Si<sub>8</sub>C<sub>7</sub>ONH (space group R3m) by ML-DFT-HSE06 → electronic part of the relative permittivity (ε<sub>el</sub>) 5.4
Al<sub>2</sub>CHgS<sub>2</sub> (space group P-3m1) by ML-DFT-r2SCAN → clamped-ion permittivity ε<sub>∞</sub> computed with the r2SCAN functional 6.9
CuLi<sub>2</sub>O<sub>4</sub>V (space group Pc) by ML-DFT-HSE06 → electronic part of the relative permittivity (ε<sub>el</sub>) 4.1
As<sub>3</sub>Be<sub>3</sub>ClLi<sub>4</sub>O<sub>12</sub> (space group P-43n) by ML-r2SCAN+U → electronic part of the relative permittivity (ε<sub>el</sub>) 2.6
melilite-type Ge<sub>2</sub>MnO<sub>7</sub>Sr<sub>2</sub> by ML-DFT-HSE06 → electronic part of the relative permittivity (ε<sub>el</sub>) 2.9
CaO<sub>6</sub>WZr (space group P-31c) by ML-DFT-r2SCAN → electronic part of the relative permittivity (ε<sub>el</sub>) 4.1
F<sub>6</sub>GaKRb<sub>2</sub> (space group I4/m) by ML-DFT-HSE06 → electronic part of the relative permittivity (ε<sub>el</sub>) 2.0
NaO<sub>6</sub>ScSi<sub>2</sub> (space group P2<sub>1</sub>/m) by ML-PBE0 → electronic part of the relative permittivity (ε<sub>el</sub>) 2.7
Na4Ta3NbO12 (space group R-3c) by ML-DFT-r2SCAN → clamped-ion permittivity ε<sub>∞</sub> computed with the r2SCAN functional 4.7
Li<sub>2</sub>O<sub>3</sub>SSnZn (space group P1) by ML-DFT-r2SCAN → clamped-ion permittivity ε<sub>∞</sub> computed with the r2SCAN functional 3.8
Sr(OH)Br·4H<sub>2</sub>O (space group P-1) by ML-r2SCAN and r2SCAN+rVV10 → electronic part of the relative permittivity (ε<sub>el</sub>) 2.5
IrPbSe<sub>6</sub>TeTi (space group P1) by ML-DFT-r2SCAN → electronic part of the relative permittivity (ε<sub>el</sub>) 16